Machine-learning estimates, not calculations

Compound & Functional & Remark & Interfacial work of separation [J/m2] \\
\hline
CoGe₂ (110) on top of Ag (111) & surrogate r2SCAN+rVV10 & - & 1.98 \\
CaH₂ (011) on top of Pr₂O₂S (011̄1) & surrogate r2SCAN+rVV10 & - & 0.88 \\
Fe₃Al₂Si₄ (010) on top of NbAs (001) & surrogate r2SCAN+rVV10 & - & 4.52 \\
Sc₂Se₃ (001) on top of GaSb (110) & surrogate r2SCAN+rVV10 & - & 0.35 \\
I4/mmm Pa(101) on C2/m Ni3Sn4(001) & surrogate r2SCAN+rVV10 & - & 3.28 \\
Fm-3m KCl(110) on Ama2 Sr2GeSe4(100) & surrogate r2SCAN+rVV10 & - & 0.52 \\
BaAg₅ (101̄0) on top of K₂PtS₂ (001) & surrogate r2SCAN+rVV10 & this method failed a lab check: work of separation & 0.45 \\
Tb (101̄1) on top of YH₂ (111) & surrogate r2SCAN+rVV10 & - & 1.8 \\
KTaO₃ (110) on top of GeSe (001) & surrogate r2SCAN+rVV10 & - & 0.79 \\
SiO₂ (100) (I4̄2d) on top of WO₃ (001) & surrogate r2SCAN+rVV10 & - & 1.47 \\
P63/mmc Tc(0001) on I-42d AgGaTe2(110) & surrogate r2SCAN+rVV10 & this method failed a lab check: work of separation & 2.05 \\
RbLaS₂ (101̄4) on top of BaAu₂P₄ (001) & surrogate r2SCAN+rVV10 & - & 0.64 \\
Nb₃Al₂C (100) on top of CaTe (100) & surrogate r2SCAN+rVV10 & this method failed a lab check: work of separation & 1.12 \\
Pm-3m Ni3Ge(100) on I4/mmm Pt2Si(101) & surrogate r2SCAN+rVV10 & - & 3.8 \\
fluorite-type NiSi₂ (111)/Be (0001) interface & surrogate r2SCAN+rVV10 & this method has passed no lab check, and failed one on pairs that react & 2.1 \\
Immm K2PtS2(001) on P21/m Zn3Mo2O9(10-2) & surrogate r2SCAN+rVV10 & - & 0.6 \\
Pd₃Sn (110) on top of Nb (110) & surrogate r2SCAN+rVV10 & - & 4.01 \\
Im-3m Ta(100) on R-3m YOF(0001) & surrogate r2SCAN+rVV10 & this method failed a lab check: work of separation & 0.99 \\
RhTe (101̄1) on top of LuTaO₄ (010) & surrogate r2SCAN+rVV10 & this method failed a lab check: work of separation & 0.67 \\
NiGe (001) on top of rhombohedral Al₂O₃ (011̄2) & surrogate r2SCAN+rVV10 & this method failed a lab check: work of separation & 0.83 \\
P42/mnm Ti2N(110) on Pnma Ca3AsN(110) & surrogate r2SCAN+rVV10 & this method failed a lab check: work of separation & 2.11 \\
IrSi (011) on top of KCl (100) & surrogate r2SCAN+rVV10 & this method failed a lab check: work of separation & 0.44 \\
PtSe₂ (0001) on top of Ni₅Ge₃ (110) & surrogate r2SCAN+rVV10 & - & 1.36 \\
YZn (110) on top of hexagonal MoTe₂ (0001) & surrogate r2SCAN+rVV10 & this method failed a lab check: work of separation & 1.04 \\